{"formula": "GaSi3C3As", "sg": "Pm", "xc": "ML-DFT-r2SCAN", "maximum piezoelectric coupling k² for the thickness mode [%]": 0.21}
{"formula": "Al2TeS2", "sg": "I-4", "xc": "ML-r2SCAN+rVV10 and r2SCAN", "maximum piezoelectric coupling k² for the thickness mode [%]": 0.78}
{"formula": "NaScMgWO6", "sg": "Imm2", "xc": "ML-r2SCAN and HSE06", "maximum piezoelectric coupling k² for the thickness mode [%]": 2.76}
{"formula": "Fe3Si4Ag6As2S17", "sg": "I-42m", "xc": "ML-r2SCAN and PBEsol+U", "maximum piezoelectric coupling k² for the thickness mode [%]": 0.45}
{"formula": "Mo2Ni4CuCrO16", "sg": "P1", "xc": "ML-r2SCAN+U and HSE06", "maximum piezoelectric coupling k² for the thickness mode [%]": 1.86}
{"formula": "Cu2CdTa2O8", "sg": "P1", "xc": "ML-r2SCAN and HSE06", "maximum piezoelectric coupling k² for the thickness mode [%]": 5.92}
{"formula": "Rb4CdV5O15Cl", "sg": "P4", "xc": "ML-DFT-r2SCAN", "maximum piezoelectric coupling k² for the thickness mode [%]": 15.57}
{"formula": "Mg4SiTe6", "sg": "Cc", "xc": "ML-DFT-r2SCAN", "maximum piezoelectric coupling k² for the thickness mode [%]": 1.22}